ML-r²SCAN+SOC predicts that Al8Nd6Si3Ge3Se30 in No. 43 has a VB spin splitting of 10.24 meV.

ML-r²SCAN+SOC gives PdCdBi2O6 in No. 146 a VB spin splitting of 17.82 meV.

ML-r²SCAN+SOC gives Zr8Ba8O19 in No. 8 a VB spin splitting of 1.11 meV.

ML-r²SCAN+SOC predicts that BaZrAs2O8 in No. 164 has a VB spin splitting of 0.00 meV.

ML-r²SCAN+SOC gives RbTiO(PO4) in P-1 a VB spin splitting of 0.00 meV.

ML-r²SCAN+SOC gives BaGeS3 in No. 14 a VB spin splitting of 0.00 meV.

ML-r²SCAN+SOC predicts that MoLi3O4Br in No. 129 has a VB spin splitting of 0.00 meV.

ML-r²SCAN+SOC predicts that Bi2CuRbP4Se12 in No. 36 has a VB spin splitting of 16.79 meV.

ML-r²SCAN+SOC predicts that Si5H9CaS2 in P-1 has a VB spin splitting of 0.00 meV.

ML-r²SCAN+SOC gives KRbS in No. 62 a VB spin splitting of 0.00 meV.

ML-r²SCAN+SOC gives CuSi4O9 in No. 150 a VB spin splitting of 0.09 meV.

ML-r²SCAN+SOC predicts that Cr2Na5K2O13F in No. 12 has a VB spin splitting of 0.00 meV.

ML-r²SCAN+SOC gives Mg3PdO8Ga2 in No. 12 a VB spin splitting of 0.00 meV.

ML-r²SCAN+SOC gives Sr6Te7SeO22 in Imm2 a VB spin splitting of 0.46 meV.

ML-r²SCAN+SOC gives CuLa3SiSe7 in No. 173 a VB spin splitting of 38.66 meV.

ML-r²SCAN+SOC gives Ca4SeF6 in P212121 a VB spin splitting of 0.06 meV.